# A fitted model's guesses for real and hypothetical materials (not calculations)

| Compound | Symmetry | Functional | Distance to the next conduction band [eV] |
|---|---|---|---|
| C26H26Cl2N4Se2 | #2 | ML-r2SCAN+rVV10 | 0.1 |